La2AlIn6Ag4 (space group P-1) by ML-DFT (r2SCAN) -> Pugh's ductility index (B/G) 2.5
NiGa4O7 (space group Cmcm), (100) surface plane, from the bulk band edges by ML-r2SCAN+U -> CBM depth below vacuum 5.2 eV
Cs2NpF4Cl2 (space group C2/m) by ML-r2SCAN+rVV10 -> cohesive energy per atom 4.7 eV/atom
PdPt2Au (space group P2/m) by ML-DFT (r2SCAN) -> free-carrier plasma energy without interband screening 6.6 eV
Ga2Se3(010)/SrBi2O4(100) heterojunction by ML-r2SCAN+rVV10 with HSE06 band edges -> barrier height for electrons going from the substrate to the film -0.3 eV
ZrNb4O12 (space group P1) by ML-r2SCAN+U -> universal anisotropy factor AU 0.9
AgNa2BO3 (space group Pnma) by ML-DFT (r2SCAN) -> m*_DOS,h 6 mₑ
Hf4Tl3AgSb4S16 (space group C2/m) by ML-r2SCAN shifted to the HSE06 gap -> ideal solar cell efficiency for a 0.5 μm thick absorber with direct absorption only 20 %